monoclinic Al4AgMg in C2/m by ML-r²SCAN → interband ε2 (5 eV) 1.9
MnSnGeAs4 in P21/m by ML-r²SCAN → interband ε2 (5 eV) 9
orthorhombic MnFe5Ti4 in Pmmm by ML-r²SCAN → interband ε2 (5 eV) 10
hexagonal AlAuCuMg3Y3 in P-6 by ML-r²SCAN → interband ε2 (5 eV) 6.2